* Cmcm HfSi2(010) on Pnnm FeSe2(101): ML-r2SCAN+rVV10 with HSE06 band edges (remark: this method failed a lab check) n-type Schottky barrier 1.04 eV
* Cmcm Pd3Te2(110) on Cmcm La3TaO7(001): ML-r2SCAN+rVV10 with HSE06 band edges (remark: this method failed a lab check) n-type Schottky barrier 2.54 eV
* Co$_2$MnSn(100)/MgV$_2$O$_6$(001) Schottky contact: ML-r2SCAN+rVV10 with HSE06 band edges (remark: this method failed a lab check) n-type Schottky barrier 0.65 eV
* CaAg(010)/ZnSiN$_2$(010) Schottky contact: ML-r2SCAN+rVV10 with HSE06 band edges (remark: this method failed a lab check) n-type Schottky barrier 2.28 eV
* Pm-3m ThTe(111) on P41212 TeO2(100): ML-r2SCAN+rVV10 with HSE06 band edges (remark: this method failed a lab check) n-type Schottky barrier 1.34 eV
* Ti$_2$AlC(0001)/CuScS$_2$(11-20) Schottky contact: ML-r2SCAN+rVV10 with HSE06 band edges (remark: this method failed a lab check) n-type Schottky barrier 0.35 eV
* P63/mcm Zr5Ge3(0001) on I4/mmm Bi2O2Se(101): ML-r2SCAN+rVV10 with HSE06 band edges (remark: this method failed a lab check) n-type Schottky barrier -0.67 eV
* Co$_2$Al$_9$(001)/AlInAs$_2$(001) [zincblende (100)] Schottky contact: ML-r2SCAN+rVV10 with HSE06 band edges (remark: this method failed a lab check) n-type Schottky barrier 0.65 eV
* P-3m1 NiTe2(0001) on Fm-3m CaTe(100): ML-r2SCAN+rVV10 with HSE06 band edges (remark: this method failed a lab check) n-type Schottky barrier 1.62 eV
* MoSi$_2$(001)/GeAsSe(001) Schottky contact: ML-r2SCAN+rVV10 with HSE06 band edges (remark: this method failed a lab check) n-type Schottky barrier 0.87 eV
* HfIr$_3$(111)/InN(0001)B Schottky contact, fit 2: ML-r2SCAN+rVV10 with HSE06 band edges (remark: this method failed a lab check) n-type Schottky barrier -0.68 eV
* Pm-3m RuAl(100) on P21/c La2SiO5(010): ML-r2SCAN+rVV10 with HSE06 band edges (remark: this method failed a lab check) n-type Schottky barrier 2.53 eV